Estimates for ideal, clean interfaces

compound & theory & remark & work of separation [J/m²] \\
\hline
Be(0001) on Zr-ended CaZrO3(010) (orthorhombic perovskite structure) & estimated r2SCAN+rVV10 & this method failed a lab check: a work of adhesion's change between two substrates & 1.46 \\
cubic CdS(110) on a tetragonal AlInAs$_2$(100) [zincblende (110)] substrate & estimated r2SCAN+rVV10 & - & 1.58 \\
antifluorite K$_2$S(111) on a cubic KHgF$_3$(100) substrate & estimated r2SCAN+rVV10 & - & 1.5 \\
monoclinic Nb$_6$C$_5$(021) on a hexagonal Tm(10$\bar{1}$1) substrate & estimated r2SCAN+rVV10 & - & 3.69 \\